{"formula": "Fm-3m Pd(100) on R-3m Sb2Te3(0001)", "xc": "ML-r²SCAN+rVV10 with HSE06 band edges", "remark": "this method failed a lab check", "Schottky barrier to the conduction band [eV]": 0.00}